Estimates, from a fitted model

Columns: ML-estimated melting point [K]; ML-estimated Young's modulus E [GPa]; ML-estimated enthalpy of formation [eV/atom]; ML-estimated volume per atom V₀ [Å³]
Rb₆TiF₁₀ is 920, 34, -3.25, 19.6
PtBr4 is 510, 22, -0.36, 28
Cd₂Ga is 470, 47, -0.01, 21
HfTi₂O₆ is 2200, 240, -3.44, 11.0
TeHgCl₇ is 400, 15, -0.62, 29
Rb₃BiCl₆ is 820, 18, -1.74, 34
Sr₃CeBr₂O₄ is 1800, 80, -3.19, 20
TbSI is 1700, 35, -2.07, 33